# Estimates from a network trained on simulations (not first-principles results)

Compound; Functional; Remark; Predicted Tauc gap [eV]
amorphous Si67Ge33 oxide; ML-r2SCAN with HSE06's shift; "a learned potential made the glass; this method failed a lab check"; 5.90
a-Ge0.14As0.23Te0.63; ML-r2SCAN with HSE06's shift; "a learned potential made the glass; this method failed a lab check"; 0.67
a-Hf0.45Al0.31Si0.18Zr0.06O1.85; ML-r2SCAN with HSE06's shift; "a learned potential made the glass; this method failed a lab check"; 5.70
amorphous Sb32W5Se63; ML-r2SCAN with HSE06's shift; "a learned potential made the glass; this method failed a lab check"; 1.31
amorphous Si52As25Se23; ML-r2SCAN with HSE06's shift; "a learned potential made the glass; this method failed a lab check"; 1.48
a-Nb0.62Bi0.25Ti0.13O2.19; ML-r2SCAN with HSE06's shift; "a learned potential made the glass; this method failed a lab check"; 3.92
a-Ga0.19Ge0.45Te0.18Se0.18; ML-r2SCAN with HSE06's shift; "a learned potential made the glass; this method failed a lab check"; 0.67
amorphous titanium boron oxynitride (B/(Ti+B) = 0.45, N/(N+O) = 0.25); ML-r2SCAN with HSE06's shift; "a learned potential made the glass; this method failed a lab check"; 3.43
a-Zr0.68Ta0.18Hf0.14O2.09; ML-r2SCAN with HSE06's shift; "a learned potential made the glass; this method failed a lab check"; 4.93
amorphous Hf85La9Si6 oxide; ML-r2SCAN with HSE06's shift; "a learned potential made the glass; this method failed a lab check"; 5.56
a-Si0.56Ca0.29Al0.15O1.64; ML-r2SCAN with HSE06's shift; "a learned potential made the glass; this method failed a lab check"; 6.56
amorphous Zr46Cu30Sc14Ti10 oxide; ML-r2SCAN with HSE06's shift; "a learned potential made the glass; this method failed a lab check"; 4.14